Properties predicted by machine learning for known or invented materials.

amorphous 43SiO2-40SnO2-17ZnO (mol%) by ML-r²SCAN+rVV10 (remark: a learned potential made the glass) => density ρ 4.4 g/cm³
amorphous 51.9ZrO2-14.6La2O3-12Ta2O5-21.5HfO2 (mol%) by ML-r²SCAN+rVV10 (remark: a learned potential made the glass) => density ρ 6.9 g/cm³
Zr83Ta17 glass by ML-DFT-r2SCAN (remark: a learned potential made the glass) => density ρ 7.9 g/cm³
amorphous Zr52La48 oxynitride with 27% N by ML-r²SCAN+rVV10 (remark: a learned potential made the glass) => density ρ 5.8 g/cm³
amorphous 72Ta2O5-18La2O3-10Al2O3 (mol%) by ML-r²SCAN+rVV10 (remark: a learned potential made the glass) => density ρ 7.2 g/cm³
amorphous La0.8Mg0.2O0.56N0.56 by ML-r²SCAN+rVV10 (remark: a learned potential made the glass) => density ρ 5.7 g/cm³
Fe66Y22Si12 glass by ML-DFT-r2SCAN (remark: a learned potential made the glass) => density ρ 6.1 g/cm³
amorphous 95Al2O3-5In2O3 (mol%) by ML-r²SCAN+rVV10 (remark: a learned potential made the glass) => density ρ 3.4 g/cm³